Within ML-r²SCAN with HSE06 band edges, S on Bi's site in Ba2LaBiO6 (C2/m) (in the growth that favours it most) (remark: further charges may be stable) is found to have a defect formation energy at the valence band maximum (q = +1) of 0.07 eV.

A vacancy on the Mg sublattice in cubic Mg3Zn3W2O12 (No. 230) (optimal growth conditions for forming the defect) was studied in ML-r²SCAN with HSE06 band edges (remark: further charges may be stable), where its defect formation energy at the valence band maximum (q = +1) equals 2.59 eV.